{"compound": "tetragonal Br21 Cl28 Pr1 Zr15", "space_group": "P41, no. 76", "method": "ML-r2SCAN+rVV10 shifted to the HSE06 gap", "direct absorption onset at α = 10 μm⁻¹ [eV]": 1.89}
{"compound": "tetragonal B2 Ca1 N1", "space_group": "P42/mbc, no. 135", "method": "ML-r²SCAN", "unscreened plasma energy (minimum over polarisation directions) [eV]": 1.41}
{"compound": "LaThAl2Pt2", "space_group": "C2/m", "method": "ML-r²SCAN", "lowest Drude plasma frequency [eV]": 2.62}
{"compound": "Nd2Zr3InPdRh2", "space_group": "Cmcm", "method": "ML-r²SCAN", "plasmonic quality factor −ε_1/ε_2 at 633 nm": 0.05}
{"compound": "tetragonal Ni23 Pt1 Rh28 Sr14", "space_group": "I4/mmm, no. 139", "method": "ML-r²SCAN", "bulk modulus [GPa]": 106}
{"compound": "monoclinic Gd4 O21 Pa9 Sc2", "space_group": "Cm, no. 8", "method": "ML-r2SCAN+U", "paramagnetic Curie temperature θ_p [K]": -8}
{"compound": "ScSb(100) [Fm-3m] grown on MgAl2O4(100) [Fd-3m]", "method": "ML-r2SCAN+rVV10", "interfacial dipole shift [eV]": -0.80}
{"compound": "tetragonal Al1 Co3 Fe4", "space_group": "P4/mbm, no. 127", "method": "ML-r²SCAN", "average sound velocity [km s⁻¹]": 4.12}